According to ML-DFT-r2SCAN, Pr3Sm6NbBi2Mo24 (I4mm) has an interband part of Im ε(ω) at a photon energy of 5 eV of 11.

According to ML-DFT-r2SCAN, Sr2AlTiO6 (Fm-3m) has an interband part of Im ε(ω) at a photon energy of 5 eV of 1.6.

According to ML-DFT-r2SCAN, Ag6AuTe (P4/mmm) has an interband part of Im ε(ω) at a photon energy of 5 eV of 4.8.

At the ML-DFT-r2SCAN level, Rh4Zn3Al (Im-3m) shows an interband part of Im ε(ω) at a photon energy of 5 eV of 4.7.